ML estimates.

We ran ML-r²SCAN on rhombohedral Al5OSr6 (10-11) (R-3c) and found that its WF is 2.64 eV.

We ran ML-r²SCAN on a dilute Co solute in Cr (Im-3m) and found that its solution energy referenced to the solute's elemental chemical potential is 0.55 eV.